Neural-network predictions for real and hypothetical materials (not calculations).

[an ML model of the study of adsorption in HSE06 (starting from r2SCAN's structures)] Tb2Co2I (P63/mmc), (10-10) surface: adsorption energy of H by HSE06 = -0.80 eV
[an ML model of the study of adsorption in HSE06 (starting from r2SCAN's structures)] Rh₄AsP (R-3m, rhombohedral), (10-17) face: adsorption energy of CO by HSE06 = -1.91 eV
[ML-BEEF-vdW, on RPBE's structures] Rb₂Sb₄O₁₁ (C2/m, monoclinic), (001) face: adsorption energy of O by BEEF-vdW = 2.83 eV
[an ML model of the study of adsorption in HSE06 (starting from r2SCAN's structures)] ZnGa (Pm-3m, cubic), (110) face: adsorption energy of OH by HSE06 = 0.05 eV
[an ML model of the study of adsorption in HSE06+D4 (starting from r2SCAN+rVV10's structures)] Pr₄Ge₃S (R-3m, rhombohedral), (0001) face: adsorption energy of H by HSE06+D4 = -0.71 eV
[ML-RPBE] LiNi₃Cu₄In₈ (Pm-3m, cubic), (110) face: adsorption energy of CO by RPBE = -1.19 eV
[an ML model of the study of adsorption in HSE06+D4 (starting from r2SCAN's structures)] Pd₈BiAs₂ (C2/m, monoclinic), (51-1) face: adsorption energy of H by HSE06+D4 = -0.56 eV
[an ML model of the study of adsorption in HSE06+D4 (starting from r2SCAN+rVV10's structures)] Ti₃P (Pm-3n, cubic), (211) face: adsorption energy of S by HSE06+D4 = -3.88 eV